ML estimates for real and hypothetical materials (not simulated directly).

Crystal	Symmetry	Case	Theory	Remark	Result
a-SiTiON (21.8 at.% Si, 13.9 at.% Ti, 50.2 at.% O and 14.1 at.% N)	-	-	ML-DFT-r2SCAN	a learned potential made the glass	formation energy -2.47 eV/atom
hexagonal LiI (11-20)	-	-	ML-DFT-r2SCAN	-	ionization energy 6.91 eV
hexagonal CaP (10-10)/cubic CaO (100) junction	-	-	ML-r2SCAN+rVV10 with HSE06 band edges	-	valence offset (film less substrate) 3.00 eV
ScAuSi (10-10)	P-62m, hexagonal	-	ML-DFT-r2SCAN	-	work function 3.78 eV
R-3 CaSnO3(10-14) on F-43m BeSe(110)	-	-	ML-r2SCAN+rVV10	this method failed a lab check	work of separation 1.40 J/m²
a-Ga–Ge–Se–S (32 at.% Ga, 9 at.% Ge, 32 at.% Se and 27 at.% S)	-	-	ML-r2SCAN+D3	a learned potential made the glass	formation energy -0.55 eV/atom
TlGe2PTe4	Cmmm, orthorhombic	-	ML-DFT-HSE06	-	predicted band gap 0.00 eV
Ga–Si metallic glass (72 at.% Ga and 28 at.% Si)	-	-	ML-DFT-HSE06	a learned potential made the glass	predicted gap without tail states 2.00 eV
Y2ZrBeB5	P-6m2	(11-26) surface	ML-DFT-r2SCAN	-	work function 3.26 eV
SnSb2O3(TeO3)	C2/m, monoclinic	-	ML-DFT-r2SCAN	-	mean electron effective mass 0.83 m_e
S (02-21)	R-3, rhombohedral	from the bulk band edges	ML-DFT-HSE06	-	ionization energy 6.26 eV
PtSeO4	P21	(100) surface	ML-r2SCAN+rVV10	-	ionization energy 6.90 eV
In0.6875Ga0.3125As0.8125P0.1875/Al0.625Ga0.375Sb on InAs(110)	-	-	ML-HSE06+SOC	this method failed a lab check	hole barrier from the first layer into the second -0.36 eV
interface between Ba (110) and rutile-structured TiO2 (101)	-	-	ML-r2SCAN+rVV10 with HSE06 band edges	-	electron barrier 0.28 eV
Na(OAg)Cl·4H2O	P-1, triclinic	-	ML-r2SCAN+rVV10	without LO-TO splitting	highest zone-center phonon frequency 3775 cm-1
Lu3BO6	Cmc21, orthorhombic	-	ML-DFT-r2SCAN	-	mean electron effective mass 0.86 m_e